ML estimates for materials that may not exist.

Q: What does ML-r²SCAN+rVV10 give for RaZrSe3 (C2/m)?
A: The shear modulus G is 20.7 GPa.

Q: What does ML-r2SCAN give for a (110) slab of PbAu₄Rh₈ (I4/mmm)?
A: The vacuum work function is 4.87 eV.

Q: What does ML-r2SCAN give for Bi₄Sc₁₂Sb₂As₃S₃ (Pmm2)?
A: The ω_p is 2.57 eV.

Q: What does ML-r2SCAN give for non-crystalline Sn-In-Zn-O (cation ratio Sn:In:Zn = 82:13:5) (remark: a learned potential made the glass)?
A: The static dielectric constant is 14.9.